P-3m1 PtSe2(0001) on Pnma Zr3N4(100); ML-r2SCAN+rVV10 with HSE06 band edges (remark: this method failed a lab check); n-SBH 1.05 eV
orthorhombic W₂C(101)/perovskite YScO₃(100) interface; ML-r2SCAN+rVV10 with HSE06 band edges (remark: this method failed a lab check); n-SBH 2.34 eV
monoclinic Ta₆S(101̄)/tetragonal ZnSnAs₂(110) interface; ML-r2SCAN+rVV10 with HSE06 band edges (remark: this method failed a lab check); n-SBH 0.21 eV
trigonal Ag₂F(101̄0)/tetragonal Ca₂ZnN₂(001) interface; ML-r2SCAN+rVV10 with HSE06 band edges (remark: this method failed a lab check); n-SBH 1.42 eV
orthorhombic Co₂Si(100)/orthorhombic GeS(100) interface; ML-r2SCAN+rVV10 with HSE06 band edges (remark: this method failed a lab check); n-SBH 0.72 eV
P6/mmm ScB2(0001) on Pnma Sr3SiO(100); ML-r2SCAN+rVV10 with HSE06 band edges (remark: this method failed a lab check); n-SBH 0.85 eV
hexagonal Ti(0001)/kesterite Cu₂ZnSnS₄(100) interface; ML-r2SCAN+rVV10 with HSE06 band edges (remark: this method failed a lab check); n-SBH 0.44 eV
Cmcm YSi(001) on F-43m BAs(110); ML-r2SCAN+rVV10 with HSE06 band edges (remark: this method failed a lab check); n-SBH 1.38 eV